Properties predicted by machine learning for possibly hypothetical materials:

| Formula | Symmetry | Theory | Refractive index along the c axis at 589 nm |
|---|---|---|---|
| tetragonal Sr₂MnI₆ | P4₂/mnm | ML-r2SCAN+U shifted to the HSE06 gap | 2.00 |
| Mg4GeSi | R-3m | ML-r2SCAN shifted to the HSE06 gap | 4.62 |